Surrogate-model predictions

Formula & Functional & Remark & Result \\
\hline
P42/mnm RuO2(110) on Fm-3m Pb(100) & ML-r2SCAN+rVV10 & - & work of separation (WoS) 1.37 J/m2 \\
Fe$_{2}$B(001)/Ti$_{5}$Te$_{4}$(110) junction & ML-r2SCAN+rVV10 & - & work of separation (WoS) 2.1 J/m2 \\
FeSn(10$\bar{1}$0)/Na$_{2}$S(111) junction & ML-r2SCAN+rVV10 & this method failed a lab check: work of separation & work of separation (WoS) 0.4 J/m2 \\
I4/mmm Pt2Si(101) on P-3m1 Ti2O(10-10) & ML-r2SCAN+rVV10 & - & work of separation (WoS) 4.38 J/m2 \\
ZnCN$_{2}$(110)/KZnF$_{3}$(110) junction & ML-r2SCAN+rVV10 & - & work of separation (WoS) 0.63 J/m2 \\
Fm-3m Au(111) on I4/mmm WSi2(001) & ML-r2SCAN+rVV10 & - & work of separation (WoS) 2.52 J/m2 \\
K$_{2}$PdCl$_{4}$(001)/OsSb$_{2}$(101) junction & ML-r2SCAN+rVV10 & - & work of separation (WoS) 0.34 J/m2 \\
TiH$_{2}$(101)/Nb$_{4}$N$_{5}$(100) junction & ML-r2SCAN+rVV10 & - & work of separation (WoS) 2.03 J/m2 \\
RuSi(100)/MgO(100) junction & ML-r2SCAN+rVV10 & - & work of separation (WoS) 0.88 J/m2 \\
KMgF$_{3}$(110) with a La(001) overlayer & ML-r2SCAN+rVV10 & this method failed a lab check: a work of adhesion's change between two substrates & interfacial cleavage energy 0.68 J/m2 \\
SrPd$_{5}$(11$\bar{2}$1)/Hf$_{2}$Ge(112) junction & ML-r2SCAN+rVV10 & - & work of separation (WoS) 4.18 J/m2 \\
TiAl(101) on Al-ended Ti3AlC2(0001) (312 MAX structure) & ML-r2SCAN+rVV10 & this method has passed no lab check, and failed one on pairs that react & interfacial cleavage energy 3.16 J/m2 \\
MoB(110) with a Ta(110) overlayer & ML-r2SCAN+rVV10 & this method has passed no lab check, and failed one on pairs that react & interfacial cleavage energy 4.69 J/m2 \\
Mo(110) on LaInO3(100) (orthorhombic perovskite structure) & ML-r2SCAN+rVV10 & this method failed a lab check: a work of adhesion's change between two substrates & interfacial cleavage energy 2.53 J/m2 \\
Pd$_{2}$B(101)/Ir(110) junction & ML-r2SCAN+rVV10 & - & work of separation (WoS) 4.6 J/m2 \\
Ru(0001)/AgCd$_{2}$GaS$_{4}$(100) junction & ML-r2SCAN+rVV10 & this method failed a lab check: work of separation & work of separation (WoS) 2.07 J/m2 \\